# Learned estimates of DFT results for real and hypothetical materials (not first-principles results)

| Compound | Symmetry | Method | Phonon-limited resistivity at 300 K [μΩ cm] |
|---|---|---|---|
| YSc₂Zr | R-3m | ML-PBEsol | 113 |
| TiV₇C₄ | P2/m | ML-r2SCAN | 41.7 |
| MnAl₃ | Pm-3m | ML-PBEsol | 17.4 |
| Nb4Si2Mo5Ru2Pt3 | Ama2 | ML-r2SCAN | 115 |
| Y₂Sc₃Hg₄Ir₉ | P-1 | ML-r2SCAN | 35.5 |
| Pt₄CuSb₃ | P6₃/mmc | ML-PBEsol + SOC | 27.4 |
| La₃RhGa | C2/m | ML-PBEsol + SOC | 190 |
| LaFe2Si2 | I4/mmm | ML-PBEsol | 30.8 |
| Na₃MnH₆ | Fm-3m | ML-PBEsol + SOC | 51 |
| CuZnSe₂ | Aea2 | ML-r2SCAN | 37.3 |
| PdVTe6 | P-1 | ML-r2SCAN | 153 |
| ErPt₅ | P6/mmm | ML-PBEsol + SOC | 26.9 |
| LaSn₂ | Fddd | ML-PBEsol | 46.0 |
| Nb₅Te₄ | I4/m | ML-r2SCAN | 83 |
| LiRu₇N | Amm2 | ML-r2SCAN | 15.4 |
| LaCuZn₄ | P-6m2 | ML-r2SCAN | 27.0 |
| NiZn₂ | P6₃/mmc | ML-r2SCAN | 11.4 |
| cubic Laves phase TmIr₂ | - | ML-PBEsol | 91 |
| URhGe₂ | Immm | ML-PBEsol | 122 |
| Ba₃Yb₆V₃Si₆C₂ | I4/mmm | ML-PBEsol | 121 |
| Cr₁₄Mo₇Rh₁₄C₉ | R-3m | ML-r2SCAN | 83 |
| MoIn | Pm-3m | ML-PBEsol | 24.3 |
| YSnN₂ | Aea2 | ML-PBEsol + SOC | 36.8 |
| ScTaCo4 | F-43m | ML-r2SCAN | 38.1 |